Estimates for ideal, clean interfaces

silver(111) on top of alumina(11−20) (corundum type)
functional: estimated r²SCAN+rVV10
remark: this method failed a lab check: a work of adhesion's change between two substrates
ideal work of separation (W_sep): 0.74 J/m²